Estimated by a model fitted to DFT

- Nb(100)/TiB(101) interface: surrogate r²SCAN+rVV10 work of separation 4.65 J/m²
- Ag₂SO₄(011)/Sb₂Se₃(100) interface: surrogate r²SCAN+rVV10 work of separation 0.48 J/m²
- C2/m Nb2Se(001) on I4/mcm Mo2B(101): surrogate r²SCAN+rVV10 work of separation 2.41 J/m²
- Pmmn CuTe(001) on I4/mmm HfH2(101): surrogate r²SCAN+rVV10 work of separation 0.91 J/m²
- interface between CoAl(110) and MgAl₂O₄(001): surrogate r²SCAN+rVV10 (remark: this method failed a lab check: a work of adhesion's change between two substrates) work of separation 0.74 J/m²
- Fm-3m ThN(100) on P63/mmc YCuO2(10-10): surrogate r²SCAN+rVV10 (remark: this method failed a lab check: work of separation) work of separation 1.79 J/m²
- As₂Te₃(001)/RbHoS₂(0001) interface: surrogate r²SCAN+rVV10 work of separation 0.29 J/m²
- R3m Sb2TeSe2(0001) on R-3m BaGeF6(11-20): surrogate r²SCAN+rVV10 work of separation 0.2 J/m²